Neural-network predictions for possibly hypothetical materials (not calculations)

The (201) surface of DyOF (P4/nmm) was studied in ML-r²SCAN, where its surface energy γ equals 0.93 J/m².